Task: estimate the ML-r2SCAN+rVV10 with HSE06 band edges result for Cs₂S₃ (010) grown on SrHfO₃ (101).
Answer: VBO (Cs₂S₃ relative to SrHfO₃) 1.80 eV

Q: What does ML-r2SCAN+rVV10 with HSE06 band edges give for Cu₂ZnSiS₄ (010) grown on SiC₂N₄ (110), fit 2?
A: The VBO (Cu₂ZnSiS₄ relative to SiC₂N₄) is 1.75 eV.

Task: estimate the ML-r2SCAN+rVV10 with HSE06 band edges result for CaP (101̄0) grown on InP (110).
Answer: VBO (CaP relative to InP) 0.64 eV

Q: What does ML-r2SCAN+rVV10 with HSE06 band edges give for CaMnO₃ (010) grown on BeTe (100)?
A: The VBO (CaMnO₃ relative to BeTe) is -1.86 eV.

Q: What does ML-r2SCAN+rVV10 with HSE06 band edges give for SrCN₂ (011̄2) grown on AlSb (110)?
A: The VBO (SrCN₂ relative to AlSb) is -2.49 eV.

Task: estimate the ML-r2SCAN+rVV10 with HSE06 band edges result for Pnma SrCaSn(100) on F-43m BP(110).
Answer: VBO (SrCaSn relative to BP) 1.11 eV

Task: estimate the ML-r2SCAN+rVV10 with HSE06 band edges result for Pbca PdSe2(001) on Fm-3m Mg2Sn(111).
Answer: VBO (PdSe₂ relative to Mg₂Sn) -0.57 eV

Task: estimate the ML-r2SCAN+rVV10 with HSE06 band edges result for Pnma LaInO3(001) on Fd-3m ZnGa2O4(100).
Answer: VBO (LaInO₃ relative to ZnGa₂O₄) 0.73 eV